Surrogate-model predictions.

| crystal | symmetry | system | method | median MFP of heat-carrying phonons [nm] |
|---|---|---|---|---|
| AsTeSe$_2$ | P1, triclinic | 300 K | ML-r2SCAN+rVV10 | 6.1 |